# Properties predicted by machine learning for real and hypothetical materials (not calculations)

ML-r²SCAN run on Cu2InNi (P-6m2) finished: electrical resistivity at 300 K = 7 uOhm cm
an ML model of a dielectric-dependent hybrid+SOC run on β-(InxGa1−x)2O3 (x = 0.25)/β-Ga2O3, strained to β-Al0.5In0.25Ga1.25O3 (010) (remark: this method failed a lab check) finished: VBO (β-In0.5Ga1.5O3 relative to β-Ga2O3) = 0.0 eV